{"formula": "Ca(SH)2", "sg": "P-3m1", "xc": "ML-r2SCAN+rVV10", "average volume per atom [A^3/atom]": 18.8}
{"formula": "Ca16Nb9In24Mo6Ru20", "sg": "P3m1", "xc": "ML-DFT-r2SCAN", "average volume per atom [A^3/atom]": 21.0}
{"formula": "NaBe3BO5", "sg": "#4", "xc": "ML-DFT-r2SCAN", "average volume per atom [A^3/atom]": 8.04}
{"formula": "HfNi9Ge2", "sg": "#123", "xc": "ML-DFT-r2SCAN", "average volume per atom [A^3/atom]": 11.5}